Machine-learning estimates, not calculations

When the O_C–Ru_C complex in 4H-SiC is calculated with surrogate HSE06 hybrid DFT, the binding energy for O_C^2+ + Ru_C^+ -> (O_C–Ru_C)^3+ (isolated defects minus complex) is -0.38 eV.

When the Ba_Hf–Ca_Hf complex in ferroelectric orthorhombic HfO2 is calculated with surrogate HSE06 hybrid DFT, the binding energy for Fermi level at the host's own trapped hole's level (isolated defects minus complex) is 1.23 eV.

When Li on Al's site next to Sn on Al's site in α-Al2O3 (space group R-3c) is calculated with estimated HSE06 hybrid DFT, the binding energy for Li_Al^2- + Sn_Al^- -> (Li_Al–Sn_Al)^3- (isolated defects minus complex) is -0.57 eV.

We ran estimated HSE06 hybrid DFT on the Pt_Si–Co_i complex in diamond cubic Si (space group #227) and found that its binding energy for Pt_Si^0 + Co_i^+ -> (Pt_Si–Co_i)^+ (isolated defects minus complex) is 0.63 eV.

When the Ga_Al–Li_i complex in wurtzite AlN is calculated with ML-estimated HSE06 hybrid DFT, the binding energy for Ga_Al^0 + Li_i^- -> (Ga_Al–Li_i)^- (isolated defects minus complex) is 0.59 eV.

We ran ML-predicted HSE06 hybrid DFT on the Lu_Zr–Te_O complex in ZrHfO4 (space group #7) (an ordered alloy) and found that its binding energy for Fermi level at the host's own trapped hole's level (isolated defects minus complex) is 1.34 eV.

When the In_Zr–Fe_i complex in monoclinic ZrO2 is calculated with ML-estimated HSE06 hybrid DFT, the binding energy for neutral defects (isolated defects minus complex) is 3.59 eV.